Estimates, from a fitted model

# ML-estimated total thermal conductivity [W/(m K)]; ML-estimated formation enthalpy [eV/atom]
Sn0.9Si0.1Tl4 21.2 0.00
Nd2Si2S5O2 1.30 -2.18
TiGeSe4 1.24 -0.77
SiH9I2O4 1.07 -0.95
silver bismuth iridium sulfide AgBiIr3S8 2.44 -0.41
BeTl2SiO4 2.07 -2.20
Ca7Al6Ag2As4 [Pa-3] 10.8 -0.75
Sr4ErB3O10 1.56 -3.25
rubidium tantalum sulfide Rb3TaS4 0.94 -1.44
thulium aluminum silicide TmAl3Si3 26.7 -0.30
Y13B3O24 3.42 -3.75
potassium aluminum telluride KAlTe2 1.21 -0.96
potassium bismuth telluride KBiTe2 0.78 -0.61
PrEuErLuSi4O14 3.30 -3.50
Si0.7Sn0.3 25.3 0.05
silver copper sulfide Ag1.77Cu0.03S 0.301 -0.12
Pr3Y5O12 [Ia-3d] 4.80 -3.85
ordered MnSe0.5S0.5 3.27 -0.91
Si0.21Ge0.79 24.0 -0.04
Mn2GeC8Cl2O8 3.18 -0.91
Rb2SnBr2.34Cl3.66 0.71 -1.63
niobium platinum phosphide Nb5Pt4P4 6.3 -0.85
potassium indium telluride K3InTe3 0.71 -1.01
VAlZn2 45.0 -0.17